# Properties predicted by machine learning (not simulated directly)

| compound | symmetry | case | theory | result |
|---|---|---|---|---|
| NdSmSc2O6 | Pccn | (010) surface | an ML model of the study of adsorption in HSE06 (starting from r²SCAN's structures) | ΔE_ads(CH₃) at the HSE06 level 1.2 eV |
| Nb5S4 | I4/m | (110) surface | an ML model of the study of adsorption in HSE06 (starting from r²SCAN's structures) | DFT-HSE06 adsorption energy of atomic hydrogen 0.0 eV |
| C15 TmIr₂ | - | (111) facet | ML-RPBE | RPBE adsorption energy of H -0.8 eV |
| Mn₂As (dimanganese arsenide) | I4₁/amd | (001) facet | ML-DFT (r2SCAN) | meta-GGA (r2SCAN) adsorption energy for *H 0.2 eV |
| TmNi₂Ge₂ | I4/mmm | (001) facet | ML-RPBE | RPBE adsorption energy of H -0.1 eV |
| Zr2Cr3Si | P63/mmc | (0001) surface | ML-DFT (r2SCAN) | HCOO adsorption energy using the regularized-restored SCAN (r²SCAN) functional -3.8 eV |
| ThPt₂B₂C | Pm | (012) facet | ML-RPBE | CO adsorption energy (RPBE) -1.1 eV |
| Sr₂P₂S₆ | P2₁/c | (100) facet | ML-RPBE | RPBE adsorption energy of O 1.7 eV |
| Cu₆Pd | Pnma | (010) facet | ML-RPBE | RPBE adsorption energy of N 1.2 eV |
| Mg₃Zr₁₂N₁₆ | Im-3m | (321) facet | ML-RPBE | RPBE adsorption energy of H -0.5 eV |
| V₂Co₃Pt₃ | Pmmm | (112) facet | an ML model of the study of adsorption in HSE06+D4 (starting from r²SCAN's structures) | H* adsorption energy ΔE_ads (hybrid DFT, HSE06+D4) -0.9 eV |
| Hf3B | P42/n | (100) surface | an ML model of the study of adsorption in HSE06 (starting from r²SCAN's structures) | DFT-HSE06 adsorption energy of atomic fluorine -2.9 eV |
| HoFe₃SiGeC₃ | P3 | (10-13) facet | ML-DFT (r2SCAN) | OOH adsorption energy using the regularized-restored SCAN (r²SCAN) functional 2.1 eV |
| Ce₅V₃Cr₉Si₇ | P3m1 | (0001) facet | an ML model of the study of adsorption in HSE06+D4 (starting from r²SCAN's structures) | E_ads of CO (HSE06+D4) -2.6 eV |
| VNi₃Ag₁₂ | P-6m2 | (0001) facet | an ML model of the study of adsorption in HSE06 (starting from r²SCAN's structures) | DFT-HSE06 adsorption energy of atomic carbon 4.0 eV |
| Rh₇H₄S₄ | C2/m | (001) facet | ML-BEEF-vdW, on RPBE's structures | ΔE_ads of H* (DFT, BEEF-vdW) -0.1 eV |
| Cr₅CuSi₂P₂Se₉S | Pnma | (100) facet | ML-RPBE | OH adsorption energy (RPBE) -0.1 eV |
| Pd₂MnAl | I4/mmm | (112) facet | ML-RPBE | RPBE adsorption energy of H -0.2 eV |
| Lu3Al5O12 | Ia-3d | (110) surface | an ML model of the study of adsorption in HSE06+D4 (starting from r²SCAN+rVV10's structures) | H* adsorption energy ΔE_ads (hybrid DFT, HSE06+D4) -0.6 eV |
| Ti₃In₂Sn₄GePd₆ | Pmma | (001) facet | ML-RPBE | RPBE adsorption energy of Cl -0.6 eV |
| Bi3Ru3O11 | Pn-3 | (100) surface | ML-DFT (r2SCAN) | OOH adsorption energy using the regularized-restored SCAN (r²SCAN) functional 3.3 eV |
| Ba₅Bi₂Sb | Pbam | (110) facet | ML-RPBE | RPBE adsorption energy of H -0.4 eV |
| Zr₂TiZn₅ | I4/mmm | (100) facet | an ML model of the study of adsorption in HSE06+D4 (starting from r²SCAN's structures) | H* adsorption energy ΔE_ads (hybrid DFT, HSE06+D4) -1.1 eV |
| CuWB | Cmcm | (011) facet | ML-RPBE | RPBE adsorption energy of H -0.6 eV |